Machine-learning estimates, not calculations

According to surrogate r2SCAN+rVV10, the BeSe (100) [F-43m]/CdSe (11-20) [P63mc] interface has a work of separation W_sep of 0.9 J m-2.
At the surrogate r2SCAN+rVV10 level, the PtCoO2 (0001) [R-3m]/ScPt3 (111) [Pm-3m] interface shows a work of separation W_sep of 5.4 J m-2.
According to surrogate r2SCAN+rVV10, the HoAs (100) [Fm-3m]/InS (010) [Pnnm] interface (remark: this method failed a lab check: work of separation) has a work of separation W_sep of 0.7 J m-2.
At the surrogate r2SCAN+rVV10 level, the LaMg2 (100) [Fd-3m]/TiO2 (100) [P42/mnm] interface (remark: this method failed a lab check: work of separation) shows a work of separation W_sep of 2.4 J m-2.
According to surrogate r2SCAN+rVV10, the YSi2 (10-10) [P6/mmm]/ZrRh3 (100) [Pm-3m] interface has a work of separation W_sep of 6 J m-2.
According to surrogate r2SCAN+rVV10, the Ru5Si3 (100) [Pbam]/Ta3N5 (001) [Cmcm] interface (remark: this method failed a lab check: work of separation) has a work of separation W_sep of 3.5 J m-2.
At the surrogate r2SCAN+rVV10 level, Pm-3m Fe4N(100) on P63/mmc Zr(10-11) shows a work of separation W_sep of 4 J m-2.
According to surrogate r2SCAN+rVV10, the CdSe (11-20) [P63mc]/ZrS3 (001) [P21/m] interface has a work of separation W_sep of 0.2 J m-2.